| Crystal | Space group | Case | Functional | Remark | Result |
|---|---|---|---|---|---|
| V3Mo2N13(221) slab | #221 | - | ML-DFT (r2SCAN) | - | work function 4.8 eV |
| Co6Y4B | P63/mmc | - | ML-DFT (r2SCAN) | - | predicted band gap 0.0 eV |
| TiNbSnC | #186 | - | ML-DFT (r2SCAN) | - | energy of formation -0.6 eV/atom |
| KHfS2F | #11 | substitutional Nb impurity at the Hf site | ML-r2SCAN with HSE06 band edges | further charges may be stable | transition level above valence band (0/-1) 2.5 eV |